Machine-learning estimates, not calculations

film of cubic LaB6(111) on rhombohedral CaPtF6(01-12) / ML-predicted r2SCAN+rVV10 (remark: this method failed a lab check: work of separation) / work of separation: 1.06 J/m^2
film of tetragonal Sn(101) on cubic ScPt3(111) / ML-predicted r2SCAN+rVV10 / work of separation: 2.58 J/m^2
film of TaN(11-20) [P-6m2] on tetragonal WSi2(110) / ML-predicted r2SCAN+rVV10 / work of separation: 3.62 J/m^2
film of hexagonal YB2(11-20) on rock-salt KH(110) / ML-predicted r2SCAN+rVV10 (remark: this method failed a lab check: work of separation) / work of separation: 1.34 J/m^2
film of tetragonal SrMoO4(001) on tetragonal CaMoO4(001) / ML-predicted r2SCAN+rVV10 / work of separation: 1.36 J/m^2
film of tetragonal ZrAl3(001) on rhombohedral RbTbSe2(10-11) / ML-predicted r2SCAN+rVV10 (remark: this method failed a lab check: work of separation) / work of separation: 0.63 J/m^2
film of hexagonal ScB2(10-11) on cubic Ca(111) / ML-predicted r2SCAN+rVV10 / work of separation: 1.91 J/m^2
film of perovskite CaSnO3(100) on rhombohedral NaLuS2(10-14) / ML-predicted r2SCAN+rVV10 / work of separation: 1.1 J/m^2
R-3m KPrS2(0001) on R-3m KLaS2(10-11) / ML-predicted r2SCAN+rVV10 / work of separation: 0.54 J/m^2
film of tetragonal CoSn2(101) on wurtz-stannite AgCd2GaS4(010) / ML-predicted r2SCAN+rVV10 (remark: this method failed a lab check: work of separation) / work of separation: 0.73 J/m^2
film of cubic YPt3(100) on orthorhombic NiSi(111) / ML-predicted r2SCAN+rVV10 / work of separation: 4.26 J/m^2
P63/mcm Hf5Al3N(10-10) on Fddd BaAu2P4(001) / ML-predicted r2SCAN+rVV10 (remark: this method failed a lab check: work of separation) / work of separation: 2.84 J/m^2
film of monoclinic Ir4Si5(001) on cubic V3Sn(111) / ML-predicted r2SCAN+rVV10 / work of separation: 4.51 J/m^2
film of cubic Nb3Ge(100) on cubic Fe(100) / ML-predicted r2SCAN+rVV10 / work of separation: 3.71 J/m^2
P6422 TaSi2(10-10) on P4/nmm InBi(001) / ML-predicted r2SCAN+rVV10 / work of separation: 1.22 J/m^2
Re(0001)/TiSi(001) interface / ML-predicted r2SCAN+rVV10 (remark: this method has passed no lab check, and failed one on pairs that react) / work of separation: 4.22 J/m^2